Calculated results with some random noise added

- zinc-blende ZnTe, vacancy of Zn next to a vacancy of Zn: approximate HSE06 (remark: v_Zn–v_Zn can rearrange into a lower defect) pair binding energy at total charge -2 0.38 eV